Machine-learning estimates for materials that may not exist.

Within ML-PBEsol, the (100) facet of Ge₂Ti₃ in P4/mbm is found to have a surface energy σ of 2.1 J/m2.
The (010) surface of Ca2NdNbO6 in P21/c was studied in ML-r2SCAN, where its surface energy σ equals 1.1 J/m2.